These calculated values have been blurred a little, so none is exact.

Next is the Si-Sc pair (Si_Hf–Sc_Hf) in o-HfO2 (Pca2_1, orthorhombic) (remark: the host may rearrange around Sc_Hf–Si_Hf(+1)), where approximate PBE0 puts the (+1/0) charge transition level above the VBM at about 1.33 eV.
For the Ti-Ge pair (Ti_Al–Ge_Al) in corundum (Al2O3), we find the approximate HSE (+2/+1) charge transition level above the VBM to be about 3.72 eV.
With approximate PBE0, the (+4/+2) charge transition level above the VBM for the H-N pair (H_i–N_O) in rhombohedral LaAlO3 (R-3c, rhombohedral) (remark: the host may rearrange around N_O–H_i(+2)) is 1.26 eV.
According to approximate r²SCAN, the (+2/+1) charge transition level above the VBM for Hf on Al's site next to Zn on Al's site in alpha-Al2O3 (R-3c) equals 0.26 eV.
The short answer is that the approximate r²SCAN (0/-2) charge transition level above the VBM for Al on Si's site next to interstitial Na in α-quartz SiO2 (P3221) (remark: the host may rearrange around Al_Si–Na_i(-2); some electrons of Al_Si–Na_i(-2) may be the host's own) is 6.4 eV.
For the (+3/+1) charge transition level above the VBM for the H-S pair (H_i–S_O) in beta-Ga2O3 (C2/m, monoclinic), the approximate PBE0 value is 1.7 eV.
For a system consisting of La on Zr's site next to La on Zr's site in HfZrO4 (Pc, an ordered alloy) (remark: La_Zr–La_Zr(+1) has rearranged away from the named sites; the host may rearrange around La_Zr–La_Zr(+1); a lower state of La_Zr–La_Zr(+1) may be missing; La_Zr–La_Zr(0) has rearranged away from the named sites; the host may rearrange around La_Zr–La_Zr(0)), the approximate r²SCAN (+1/0) charge transition level above the VBM is 0.4 eV.
For the (+3/+1) charge transition level above the VBM for S on O's site next to interstitial N in monoclinic HfO2 (P21/c) (remark: S_O–N_i(+3) can rearrange into a lower defect; S_O–N_i(+1) can rearrange into a lower defect; S_O–N_i can rearrange into a lower defect; a level of S_O–N_i may be missing), the approximate HSE value is 2.4 eV.
Checked the approximate r²SCAN (-2/-4) charge transition level above the VBM for the vacancy-C pair (V_O–C_O) in orthorhombic HfO2 (Pca2_1, orthorhombic) and got about 4.64 eV.
For reference, the approximate PBE0 (+1/-1) charge transition level above the VBM for the Sr-N pair (Sr_La–N_O) in A-type La2O3 (remark: the host may rearrange around N_O–Sr_La(+1)) is about 2.6 eV.
Checked the approximate PBE0 (0/-1) charge transition level above the VBM for a Ca-on-Al substitution (Ca_Al) in corundum (Al2O3) and got about 1.36 eV.
Approximate r²SCAN predicts the (+3/+2) charge transition level above the VBM for the N-C pair (N_i–C_Si) in 4H-SiC (remark: the host may rearrange around C_Si–N_i(+3); C_Si–N_i(+2) can rearrange into a lower defect; the host may rearrange around C_Si–N_i(+2); C_Si–N_i can rearrange into a lower defect) to be -0.49 eV.
The (+1/0) charge transition level above the VBM for C on Al's site next to Ca on Al's site in alpha-Al2O3 (R-3c), according to approximate r²SCAN, is about 0.4 eV.
In this work, the (+4/+3) charge transition level above the VBM for the vacancy-vacancy pair (V_O–V_O) in cubic Y2O3 (Ia-3, cubic) at the approximate PBE0 level is about 2.7 eV.
